According to ML-r2SCAN, Hf3Pd4Sb4 (Pm) (remark: probably metallic, and in good metals electrons carry most of the heat) has a κ_ph,min of 0.582 W/mK.
According to ML-r2SCAN, O1 Sc2 (Fmmm, orthorhombic) (remark: probably metallic, and in good metals electrons carry most of the heat) has a κ_ph,min of 1.36 W/mK.